Predictions of a model fitted to DFT (not first-principles results)

[ML-DFT-r2SCAN] cubic Ti7VN8 (No. 225): mean linear CTE at room temperature = 7 10⁻⁶/K
[ML-r2SCAN+rVV10] film of YOF (0001) (R-3m) on ZnSiO3 (110) (C2/c) (remark: this method failed a lab check): ideal work of separation (W_sep) = 0.8 J/m^2
[ML-DFT-r2SCAN] SrLaZn10 (Pmmm): formation energy = -0.3 eV atom⁻¹
[ML-r2SCAN+rVV10 with HSE06 band edges] SiS2 (010) (Ibam)/BaTiO3 (11-20) (R3m) interface: Ev(SiS2) - Ev(BaTiO3) = 0.0 eV
[ML-r2SCAN+rVV10] Pt(001) on Y2Si2O7(111) (thortveitite structure) (remark: this method failed a lab check): separation work = 1.1 J/m^2
[ML-HSE06 + SOC] InAs/HgMgS (Hg content 12.5%) heterostructure, pseudomorphic on ZnSe(001) (remark: this method failed a lab check): Ec(Hg0.125Mg0.875S) - Ec(InAs) = 0.8 eV
[ML-DFT-r2SCAN] triclinic Li2FeW2O8 (No. 2) (remark: without LO-TO splitting): highest-frequency Γ mode without LO–TO splitting = 888 cm-1
[ML-r2SCAN+rVV10] amorphous Ta29As24S19Te28 (remark: a learned potential made the glass): Young's modulus = 42 GPa
[ML-DFT-r2SCAN] monoclinic Ba14Li3P6O30 (No. 7): hole effective mass mp* = 15 mₑ
[ML-r2SCAN+rVV10 with HSE06 band edges] F-43m TbNiSb(110) on R-3 CaPdF6(01-12) (remark: 4f levels left out): Ev(TbNiSb) - Ev(CaPdF6) = 3.5 eV
[ML-DFT-r2SCAN] orthorhombic Sr2WTeO8 (No. 30), neutral O-site vacancy, O-rich: formation energy E_f = 1.9 eV
[ML-r2SCAN+rVV10] triclinic Si22H26Br2CuCa2O4 (No. 2): hole effective mass mp* = 4 mₑ
[ML-r2SCAN+rVV10 with HSE06 band edges] W2C (010) (Pbcn) deposited on MgTi2O5 (001) (Cmcm) (remark: this method failed a lab check): barrier height ΦBn = 0.6 eV
[ML-r2SCAN+rVV10] Au(001) on SrO(110) (rock salt structure) (remark: this method failed a lab check): separation work = 1.3 J/m^2
[ML-DD-r2SCANH with spin-orbit coupling] tetragonal Ba8In3BrF24 (No. 139): estimated band gap = 7.8 eV
[ML-DFT-r2SCAN] monoclinic Au3AlSr (No. 12): bare plasma frequency ωpl = 4.3 eV